Predictions of a model fitted to DFT for known or invented materials (not first-principles results):

Calculations on a Nb3Au2 contact on ZnO(0001) with ML-r²SCAN with HSE06 band edges (remark: this method failed a lab check) yield an n-type SBH of -0.69 eV. With ML-HSE06, we obtain for KNa2Li2In4I9 (space group P212121, No. 19) an estimated band gap of 2.76 eV. Calculations on P63/mmc LiO(0001) on P-3m1 HfS2(0001) with ML-r²SCAN+rVV10 with HSE06 band edges yield a valence band offset E_v(LiO) − E_v(HfS2) of 0.66 eV. Calculations on La13HfGa3Ag2Ru4 (space group I4/mmm, No. 139) with ML-r2SCAN yield a formation energy of -0.34 eV/atom. With ML-HSE06, we obtain for Ca3YMg3Cu6Pd2 (space group P4/mmm, No. 123) an estimated band gap of 0.00 eV. With ML-r²SCAN+rVV10, we obtain for Sb2H2N2O (space group C2/m) a hole eff. mass of 0.72 m_0. Calculations on Ac3Sb2 (space group Pm, No. 6) with ML-r2SCAN yield a bulk modulus of 44.3 GPa. With ML-r2SCAN, we obtain for amorphous SiO2/HfO2 with an oxide layer of V, at 3.6×10¹⁴ cations/cm² (remark: a learned potential made the glass; this method failed a lab check; the HfO2 is largely crystalline) a ΔV_th of -0.233 V. With ML-r²SCAN+rVV10 with HSE06 band edges, we obtain for a Re(10-10)/Ca3AsN(110) stack (remark: this method failed a lab check) an n-type SBH of 0.91 eV. Calculations on the (110) surface of YO(NO3) (space group I-4, No. 82) with ML-r2SCAN yield an ionization potential of 7.63 eV. Calculations on La2NiHfO6 (space group P21/c, No. 14) with ML-r2SCAN yield an electron effective mass m* of 9.4 m_0. Calculations on a Zr2Cu contact on β-Ga2O3(100) with ML-r2SCAN yield an interfacial energy σ of -3.87 J m-2. Calculations on Al0.625Ga0.375N/Mg0.125Cd0.125Zn0.75O on GaN(0001) with ML-HSE06+SOC (remark: this method failed a lab check) yield a conduction band offset E_c(Mg0.125Cd0.125Zn0.75O) − E_c(Al0.625Ga0.375N) of -1.28 eV. With ML-r2SCAN, we obtain for Al and Zr on each other's sites in YAlZrO5 (space group Pbam) (charge: 0) a site-exchange energy for two neighboring atoms of 1.62 eV. With ML-r²SCAN+rVV10, we obtain for amorphous Si33Se45Te22 (remark: a learned potential made the glass) a tensile modulus of 13.7 GPa. Calculations on the junction between SrZrO3 and SrSnO3 on K0.5Na0.5Ta0.75Nb0.25O3(001) with an ML model of a dielectric-dependent hybrid+SOC (remark: this method failed a lab check) yield a conduction band offset E_c(SrSnO3) − E_c(SrZrO3) of -1.58 eV.